Machine-learning estimates for real and hypothetical materials (not first-principles results)

2L-Ta2PtSe6 was studied in ML-r2SCAN+rVV10 (remark: this method failed a lab check), where its separation work equals 0.343 J m⁻².
Within ML-r2SCAN+U, the (110) surface of BaHf2CoNiO7 (space group P-1) (from the bulk band edges) is found to have an E_vac − E_VBM of 4.96 eV.
A dilute Hf solute in A15 W was studied in ML-DFT (r2SCAN), where its solution energy relative to the elemental solute equals 0.24 eV.
beta-PdH(100) surface was studied in ML-RPBE, where its energy of hydrogen adsorption with the revised Perdew–Burke–Ernzerhof (RPBE) functional equals 0.00 eV.
The (111) surface plane of platinum boride Pt13B2 (space group P-1) was studied in ML-DFT (PBEsol), where its workfunction equals 5.62 eV.
RuAl2 (space group Fddd) was studied in ML-DFT (r2SCAN) (remark: without LO-TO splitting), where its highest optical phonon frequency at Γ equals 464 cm-1.
Within ML-DFT (r2SCAN), Rb2PbGeO4 (space group I-4) is found to have a hole effective mass of 1.98 m_e.
Within ML-DFT (r2SCAN), Mo4SiB2N2 (space group P-6m2) is found to have an elastic shear modulus of 172 GPa.